Machine-learning estimates.

compound & symmetry & theory & formation energy [eV atom⁻¹] \\
\hline
La4SiSbS2 & I-4 & ML-r2SCAN+rVV10 & -1.76 \\